Compound, Symmetry, System, Functional, Remark, Result
Ca2Ta5CrC2N6, Cccm, -, ML-PBEsol, -, bulk modulus 254 GPa
Al4As2Se3, Cmc21, -, ML-r2SCAN+rVV10, without LO-TO splitting, highest zone-center phonon 432 cm-1
hexagonal MoN (11-20) grown on cubic AgSbF6 (100), -, -, ML-r2SCAN+rVV10, this method failed a lab check, work of separation 1.8 J/m²
Al4H4O4, Pc, -, ML-r2SCAN+rVV10, without LO-TO splitting, highest zone-center phonon 1961 cm-1
orthorhombic SrSnO3 (001) grown on orthorhombic Ag2SO4 (011), -, -, ML-r2SCAN+rVV10, this method failed a lab check, work of separation 1.3 J/m²
K8LiTe, P3m1, -, ML-r2SCAN+rVV10, -, formation energy -0.3 eV/atom
a-SiO2/a-HfO2 (oxide layer: 50% Sc + 50% Y), -, -, ML-r²SCAN, a learned potential made the glass; this method failed a lab check; the HfO2 is largely crystalline, threshold shift -0.26 V
amorphous C59B22H19 (2.007 g/cc), -, -, ML-r2SCAN+rVV10, a learned potential made the glass, formation energy 0.3 eV/atom
Sc2HfZn, P4/mmm, -, ML-r²SCAN, -, shear modulus 46 GPa
amorphous (TiO2)0.53(ZrO2)0.47, -, -, ML-r2SCAN with HSE06's shift, a learned potential made the glass; this method failed a lab check, predicted Tauc gap 4.2 eV
C12H16Br3Cu3N4, P-1, -, ML-r2SCAN+rVV10, -, formation energy -0.1 eV/atom
BiBr3, P-31m, B_i, ML-HSE06, further charges may be stable, transition level above valence band (+1/0) 2.6 eV
WB2O6, P2_12_12, -, ML-r2SCAN+U, -, bulk modulus 35 GPa
LiGeSeS, P2_1/c, -, ML-r2SCAN and r2SCAN+rVV10, -, electronic permittivity 5.9
Y dissolved in Ni at 750 K, -, -, ML-r²SCAN, -, free energy of segregation to grain boundaries -1.7 eV
Mg16PdTi15O48, R3, (3-1-21) facet, ML-r²SCAN, -, surface energy 1.4 J/m2
LaAl2Si, P4/mmm, (111) facet, ML-r²SCAN, -, adsorption energy of OH by r2SCAN -1.5 eV
BiCu3O4, Pm-3n, (110) facet, ML-RPBE, -, adsorption energy of H by RPBE -1.0 eV
LaIrO3, P21/c, -, ML-r²SCAN, -, electron effective mass 2.3 m_e
Co2Ni3Te4O18, Pnnm, -, ML-DD-RSH-CAM with spin-orbit coupling, -, predicted band gap 3.3 eV
In in Co at 600 K, -, -, ML-r²SCAN, -, free energy of segregation to grain boundaries -0.7 eV
La2YAlC, P4/mmm, (203) facet, ML-RPBE, -, adsorption energy of H by RPBE -0.8 eV
W, -, dilute Ti impurity, ML-r²SCAN, -, heat of solution from its element -0.7 eV
cubic AlSb (110) grown on tetragonal Nb3Si2 (111), -, -, ML-r2SCAN+rVV10, this method failed a lab check, work of separation 2.1 J/m²
Rh (111) bonded to Nb2C (01−11) (anti-CdI2 structure), -, -, ML-r2SCAN+rVV10, this method failed a lab check, work of separation 4.8 J/m²
Mn2SnSiO6, I212121, (110) surface, ML-r2SCAN+U, -, surface energy 1.1 J/m2
amorphous Si90Ti10 oxide, -, -, ML-r2SCAN+rVV10, a learned potential made the glass, Young's modulus 64 GPa
"β-Al0.25In0.5Ga1.25O3/β-AlGaO3 heterojunction, (−201) orientation, at the in-plane lattice constant of β-Al0.25In0.25Ga1.5O3", -, -, an ML model of a dielectric-dependent hybrid + SOC, this method failed a lab check, hole barrier from the first layer into the second 0.5 eV
amorphous Y0.54Zr0.46O0.847N0.589, -, -, ML-r2SCAN with HSE06's shift, a learned potential made the glass; this method failed a lab check, predicted Tauc gap 3.2 eV
I4/mmm ZrAl3(001) on Immm Li2PdO2(011), -, -, ML-r2SCAN+rVV10, this method failed a lab check, work of separation 2.2 J/m²
Ti3S5, P-1, -, ML-r²SCAN, -, predicted band gap 0.0 eV
Ca2PbS3, P-3m1, -, ML-r²SCAN, -, electronic permittivity by r2SCAN 6.3